Surrogate-model predictions

orthorhombic Ru2Si (100)/orthorhombic Cu2GeTe3 (101) by ML-estimated r²SCAN+rVV10 => work of separation per unit area 3.03 J m-2
rhombohedral RbTbSe2 (10-11)/cubic BeS (110) by ML-estimated r²SCAN+rVV10 => work of separation per unit area 0.28 J m-2
tetragonal NbP (101)/δ-ZnCl2 (110) by ML-estimated r²SCAN+rVV10 (remark: this method failed a lab check: work of separation) => work of separation per unit area 1.23 J m-2
cubic ZnSe (111)A/rhombohedral Ba2PCl (0001) by ML-estimated r²SCAN+rVV10 => work of separation per unit area 0.61 J m-2
D03 Fe3Al (111)/AlB2-type YbSi2 (11-21) by ML-estimated r²SCAN+rVV10 => work of separation per unit area 3.31 J m-2
RuAl(110) on B-ended NbB2(0001) (aluminium diboride structure) by ML-estimated r²SCAN+rVV10 (remark: this method has passed no lab check, and failed one on pairs that react) => interface separation energy 4.31 J m-2
orthorhombic HfSi (210)/cubic ThN (100) by ML-estimated r²SCAN+rVV10 => work of separation per unit area 2.09 J m-2
Fm-3m ScSb(100) on Cmcm YGe3(001) by ML-estimated r²SCAN+rVV10 => work of separation per unit area 1.08 J m-2
cubic LiZn (100)/tetragonal AgYTe2 (001) by ML-estimated r²SCAN+rVV10 (remark: this method failed a lab check: work of separation) => work of separation per unit area 0.74 J m-2
orthorhombic PdSi (011)/tetragonal Ba2ZnN2 (110) by ML-estimated r²SCAN+rVV10 (remark: this method failed a lab check: work of separation) => work of separation per unit area 2.05 J m-2
P-3m1 Nd2O3(0001) on Fm-3m BaO(100) by ML-estimated r²SCAN+rVV10 => work of separation per unit area 0.69 J m-2
cubic SrHg (110)/hexagonal Nb2GaC (0001) by ML-estimated r²SCAN+rVV10 => work of separation per unit area 2.4 J m-2
tetragonal VNi3 (112)/fcc Co (100) by ML-estimated r²SCAN+rVV10 => work of separation per unit area 4.84 J m-2
Zr (0001)/β-gallia-type Ga2O3 (010) by ML-estimated r²SCAN+rVV10 (remark: this method failed a lab check: a work of adhesion's change between two substrates) => interface separation energy 4.22 J m-2
trigonal PtSe2 (0001)/TiO2 (101) (I4_1/amd) by ML-estimated r²SCAN+rVV10 (remark: this method failed a lab check: work of separation) => work of separation per unit area 0.29 J m-2
cubic Ir (110)/wurtz-stannite Cu2CdSiSe4 (010) by ML-estimated r²SCAN+rVV10 (remark: this method failed a lab check: work of separation) => work of separation per unit area 1.93 J m-2
cubic TmMg (100)/C15 YNi2 (100) by ML-estimated r²SCAN+rVV10 => work of separation per unit area 2.94 J m-2
Fm-3m Ca(111) on P-6m2 NbN(10-10) by ML-estimated r²SCAN+rVV10 => work of separation per unit area 2.48 J m-2
tetragonal CuAl2 (101)/trigonal Sc2C (0001) by ML-estimated r²SCAN+rVV10 => work of separation per unit area 2.87 J m-2
tetragonal CuAl2 (211)/cubic CoAl (110) by ML-estimated r²SCAN+rVV10 => work of separation per unit area 3.51 J m-2
P21/m TaSe3(10-2) on Cmcm Zr3AlN(021) by ML-estimated r²SCAN+rVV10 => work of separation per unit area 2.53 J m-2
Pnma GdGaO3(100) on Fm-3m K2O(110) by ML-estimated r²SCAN+rVV10 => work of separation per unit area 1.45 J m-2
Pb (001)/InTaO4 (010) by ML-estimated r²SCAN+rVV10 (remark: this method failed a lab check: a work of adhesion's change between two substrates) => interface separation energy 0.63 J m-2
hexagonal Ru7B3 (11-20)/trigonal CdAs2O6 (10-11) by ML-estimated r²SCAN+rVV10 (remark: this method failed a lab check: work of separation) => work of separation per unit area 2.09 J m-2
tetragonal BaSrTi2O6 (110) [perovskite (100)]/PuBr3-type DyCl3 (001) by ML-estimated r²SCAN+rVV10 => work of separation per unit area 0.4 J m-2
rhombohedral CdCl2 (0001)/A-type Nd2O3 (0001) by ML-estimated r²SCAN+rVV10 => work of separation per unit area 0.42 J m-2
Fm-3m Ir(110) on P213 FeSi(110) by ML-estimated r²SCAN+rVV10 (remark: this method failed a lab check: work of separation) => work of separation per unit area 5.04 J m-2
Pm-3m Pd3Sn(111) on P3121 Se(10-10) by ML-estimated r²SCAN+rVV10 (remark: this method failed a lab check: work of separation) => work of separation per unit area 1.16 J m-2
Fm-3m Ag(110) on Fd-3m Bi2Ir2O7(110) by ML-estimated r²SCAN+rVV10 => work of separation per unit area 1.53 J m-2
hexagonal Co (0001)/fcc Pb (100) by ML-estimated r²SCAN+rVV10 => work of separation per unit area 2.08 J m-2
P4/mmm MnIr(112) on C2/c Ta6S(10-1) by ML-estimated r²SCAN+rVV10 => work of separation per unit area 4.15 J m-2
monoclinic Ni3Sn4 (001)/AlB2-type YSi2 (10-10) by ML-estimated r²SCAN+rVV10 => work of separation per unit area 2.1 J m-2